Estimates for ideal, clean interfaces

Crystal, Method, Work of separation [J/m²]
scheelite-type SrZnF4 (101) with a tetragonal CaMoO4 (101) overlayer, ML-estimated r2SCAN+rVV10, 1.4
orthorhombic PtSi (100) with a tetragonal HfSiS (001) overlayer, ML-estimated r2SCAN+rVV10, 0.7